Learned estimates of DFT results for materials that may not exist

V2SOF6 (space group P41) | ML-r²SCAN | hole effective mass mp* 25.9 mₑ
lithium gold bromide (LiAuBr4) (space group C2/c) | ML-r²SCAN+rVV10 | hole effective mass mp* 2.44 mₑ
Nb4Ti4YYb3O24 (space group P-31c) | ML-r²SCAN | hole effective mass mp* 5.6 mₑ
LiCa3IO8 (space group I-42m) | ML-r²SCAN | hole effective mass mp* 4.2 mₑ
lutetium scandium chloride (LuScCl6) (space group R-3) | ML-r²SCAN | hole effective mass mp* 2.21 mₑ
ZnZrF6 (space group Fm-3m) | ML-r²SCAN | hole effective mass mp* 1.66 mₑ
rubidium sodium beryllium arsenide (Rb2Na2BeAs2) (space group R-3m) | ML-r²SCAN+rVV10 | hole effective mass mp* 2.05 mₑ
seleninyl difluoride (SeOF2) (space group Pnna) | ML-r²SCAN+rVV10 | hole effective mass mp* 2.78 mₑ
lithium cesium chromate (CsLiCrO4) (space group P21/c) | ML-r²SCAN | hole effective mass mp* 10.9 mₑ
magnesium cadmium oxide (Mg4CdO5) (space group P63mc) | ML-r²SCAN, averaged at 300 K, over all directions | avg. mh* 2.50 mₑ
copper mercury fluoride (Cu2HgF8) (space group P21/c) | ML-r²SCAN | hole effective mass mp* 6.1 mₑ
Ru2FeGaSr2O10 (space group P41) | ML-r²SCAN+U | hole effective mass mp* 5.9 mₑ
radium americium tin oxide (Ra2AmSnO6) (space group Fm-3m) | ML-r²SCAN | hole effective mass mp* 1.96 mₑ
Tl3CrF8 (space group I-42m) | ML-r²SCAN | hole effective mass mp* 4.4 mₑ
K6Zr3S11 (space group I-42d) | ML-r²SCAN | hole effective mass mp* 5.0 mₑ
barium lanthanum selenide (BaLa2Se4) (space group Pnma) | ML-r²SCAN+rVV10 | hole effective mass mp* 1.16 mₑ